Within ML-r²SCAN+rVV10, I4/mmm SnF4(001) on I41/a BaWO4(112), fit 4 (remark: this method failed a lab check) is found to have an interface separation energy of 0.48 J m⁻².
Within ML-r²SCAN+rVV10, P3121 IrGe4(10-11) on P21/m HfS3(001) (remark: this method failed a lab check) is found to have an interface separation energy of 0.61 J m⁻².
Within ML-r²SCAN+rVV10, a VB2 (10-12) (P6/mmm)/Sr4P2O (001) (I4/mmm) junction (remark: this method failed a lab check) is found to have an interface separation energy of 1.70 J m⁻².
Within ML-r²SCAN+rVV10, a BAs (111)B (F-43m)/W (110) (Im-3m) junction (remark: this method failed a lab check) is found to have an interface separation energy of 3.67 J m⁻².
Within ML-r²SCAN+rVV10, P4/nmm BaHCl(001) on Pm-3m CsHgF3(110) (remark: this method failed a lab check) is found to have an interface separation energy of 0.62 J m⁻².
Cmcm FeAl6(001) on I4/mmm Ca2ZnN2(001) was studied in ML-r²SCAN+rVV10 (remark: this method failed a lab check), where its interface separation energy equals 1.80 J m⁻².
a TiSe2 (0001) (P-3m1)/PbF2 (111) (Fm-3m) junction was studied in ML-r²SCAN+rVV10 (remark: this method failed a lab check), where its interface separation energy equals 0.30 J m⁻².
Within ML-r²SCAN+rVV10, a PtSn (10-10) (P63/mmc)/RbTmO2 (0001) (R-3m) junction, fit 3 (remark: this method failed a lab check) is found to have an interface separation energy of 0.45 J m⁻².
a SiC (100) (F-43m)/LaRhO3 (100) (Pnma) junction, fit 2 was studied in ML-r²SCAN+rVV10 (remark: this method failed a lab check), where its interface separation energy equals 4.43 J m⁻².
a MgMoO4 (110) (C2/m)/CoS2 (100) (Pa-3) junction was studied in ML-r²SCAN+rVV10 (remark: this method failed a lab check), where its interface separation energy equals 0.47 J m⁻².
F-43m AlSb(110) on Pm-3m CoAl(110) was studied in ML-r²SCAN+rVV10 (remark: this method failed a lab check), where its interface separation energy equals 2.17 J m⁻².
Within ML-r²SCAN+rVV10, a Bi2OS2 (001) (P4/nmm)/ZrO2 (001) (P42/nmc) junction (remark: this method failed a lab check) is found to have an interface separation energy of 0.59 J m⁻².
an Y3TaO7 (010) (C2221)/BaO (100) (Fm-3m) junction was studied in ML-r²SCAN+rVV10 (remark: this method failed a lab check), where its interface separation energy equals 0.99 J m⁻².
Within ML-r²SCAN+rVV10, a MnPt (110) (P4/mmm)/MoS2 (0001) (P63/mmc) junction (remark: this method failed a lab check) is found to have an interface separation energy of 1.17 J m⁻².
Within ML-r²SCAN+rVV10, Cmcm ScGe2(010) on Pm-3m NdCd(100) (remark: this method failed a lab check) is found to have an interface separation energy of 3.47 J m⁻².
I-42d CuAlTe2(001) on P-3m1 PtS2(0001) was studied in ML-r²SCAN+rVV10 (remark: this method failed a lab check), where its interface separation energy equals 0.13 J m⁻².